Machine-learning estimates, not calculations

m-HfO2, interstitial Be atom paired with O-site Te
functional: estimated HSE06 hybrid DFT
binding energy (positive if they attract) (Te_O(0) + Be_i(+2) → Te_O–Be_i(+2)): 0.49 eV